Estimates, from a fitted model

Columns: ML-estimated mean atomic volume [Å³]; ML-estimated linear thermal expansivity [ppm/K]
K3TlBr6, 36 38.4
TeAsH15C6Cl2 [P2_1/c], 11.8 29.7
K2Ba3V2CO11, 16.5 19.4
Mg5Co3O9F, 9.5 10.4
BaRh12B6, 12.7 9.0
Mg3La2Si3O12, 11.9 8.9
C3Mo4Pd2Rh3, 12.4 8.2
LiC6O3N3H4Te [P21/c], 12.0 25.7